Machine-learning estimates, not calculations

At the estimated r2SCAN+rVV10 level, Fm-3m LaTe(100) on Fm-3m La(111) shows a work of interfacial separation of 1.21 J m⁻².
According to estimated r2SCAN+rVV10, a tetragonal TmOI(001)/tetragonal Ga2AsP(001) [zincblende (100)] junction has a work of interfacial separation of 0.38 J m⁻².